CuGd₂LaO₆ [P1̄, #2] was studied in ML-r2SCAN+U, where its bulk modulus K equals 133 GPa.
Ta₄IrV [F4̄3m, #216] was studied in ML-r²SCAN, where its bulk modulus K equals 228 GPa.
Within ML-r2SCAN+rVV10, LaTe₆Pt₄ [Fmm2, #42] is found to have a bulk modulus K of 66 GPa.
Within ML-GGA-PBEsol, Ba₇GeTa₁₆Se₄₈ [P31m, #157] is found to have a bulk modulus K of 26 GPa.
K₂Ge₂Pt₂O₇ [R3̄m, #166] was studied in ML-r²SCAN, where its bulk modulus K equals 65 GPa.
Within ML-r²SCAN, Hf3TiZn22Pd6 [Fmmm] is found to have a bulk modulus K of 126 GPa.
Within ML-r²SCAN, Cs3PtIn3O8 [C2/m] is found to have a bulk modulus K of 81 GPa.
Within ML-r2SCAN+rVV10, Ga₅Ba₅Ge [P6̄m2, #187] is found to have a bulk modulus K of 35 GPa.